Surrogate-model predictions

Within estimated HSE06, Ga on Zr's site next to S on O's site in monoclinic ZrO2 [P21/c] is found to have a binding energy (positive if they attract) (Ga_Zr(+1) + S_O(+6) → Ga_Zr–S_O(+7)) of 2.5 eV.